bilayer LuLaTe<sub>3</sub>
functional: ML-r2SCAN+rVV10
remark: this method failed a lab check
work of separation: 0.29 J m-2

bilayer Ta2Pd3Te5
functional: ML-r2SCAN+rVV10
remark: this method failed a lab check
work of separation: 0.35 J m-2

bilayer MnSb<sub>2</sub>Te<sub>4</sub>
functional: ML-r2SCAN+rVV10
remark: this method failed a lab check
work of separation: 0.31 J m-2

bilayer BiBr<sub>3</sub>
functional: ML-r2SCAN+rVV10
remark: this method failed a lab check
work of separation: 0.18 J m-2

bilayer ZrO<sub>3</sub>
functional: ML-r2SCAN+rVV10
remark: this method failed a lab check
work of separation: 0.40 J m-2

bilayer CoPSe<sub>3</sub>
functional: ML-r2SCAN+rVV10
remark: this method failed a lab check
work of separation: 0.30 J m-2

bilayer CrAgBi<sub>2</sub>Se<sub>6</sub>
functional: ML-r2SCAN+rVV10
remark: this method failed a lab check
work of separation: 0.40 J m-2

bilayer Nb<sub>2</sub>PdSe<sub>6</sub>
functional: ML-r2SCAN+rVV10
remark: this method failed a lab check
work of separation: 0.35 J m-2

bilayer VCl<sub>3</sub>
functional: ML-r2SCAN+rVV10
remark: this method failed a lab check
work of separation: 0.20 J m-2

bilayer Cd(OH)<sub>2</sub>
functional: ML-r2SCAN+rVV10
remark: this method failed a lab check
work of separation: 0.55 J m-2

bilayer AsCBr
functional: ML-r2SCAN+rVV10
remark: this method failed a lab check
work of separation: 0.22 J m-2

bilayer V2Se3
functional: ML-r2SCAN+rVV10
remark: this method failed a lab check
work of separation: 0.34 J m-2